Estimated by a model fitted to DFT

| formula | theory | remark | result |
|---|---|---|---|
| Ru7B3(10-10) grown on NbAs(103) | estimated r²SCAN+rVV10 | - | ideal work of separation (W_sep) 3.08 J m⁻² |
| Pa-3 PdAs2(100) on Im-3m Cr(100) | estimated r²SCAN+rVV10 | - | ideal work of separation (W_sep) 3.07 J m⁻² |
| Fm-3m Ni(110) on Pnnm RuSb2(010) | estimated r²SCAN+rVV10 | this method failed a lab check: work of separation | ideal work of separation (W_sep) 2.39 J m⁻² |
| RuB2(100) grown on Ta(110) | estimated r²SCAN+rVV10 | - | ideal work of separation (W_sep) 5.44 J m⁻² |
| V(110) on Nb2O5(111) (B-type pentoxide structure) | estimated r²SCAN+rVV10 | this method failed a lab check: a work of adhesion's change between two substrates | separation work 3.29 J m⁻² |
| BaSnO3(100) grown on CuScO2(11-22) | estimated r²SCAN+rVV10 | - | ideal work of separation (W_sep) 2.2 J m⁻² |
| Ni(111)/ThO2(110) stack | estimated r²SCAN+rVV10 | this method failed a lab check: a work of adhesion's change between two substrates | separation work 1.3 J m⁻² |
| PdTe(10-10) grown on Cr5B3(101) | estimated r²SCAN+rVV10 | - | ideal work of separation (W_sep) 2.7 J m⁻² |
| C2/m TiO(001) on I4/mmm TiAl3(001) | estimated r²SCAN+rVV10 | - | ideal work of separation (W_sep) 2.3 J m⁻² |
| R-3m B13C2(0001) on Pnnm FeP2(010) | estimated r²SCAN+rVV10 | this method failed a lab check: work of separation | ideal work of separation (W_sep) 4.24 J m⁻² |
| Ni3S2(10-11) grown on CaF2(111) | estimated r²SCAN+rVV10 | this method failed a lab check: work of separation | ideal work of separation (W_sep) 0.35 J m⁻² |
| Y(0001)/B-terminated MoB2(0001) stack | estimated r²SCAN+rVV10 | this method has passed no lab check, and failed one on pairs that react | separation work 4.48 J m⁻² |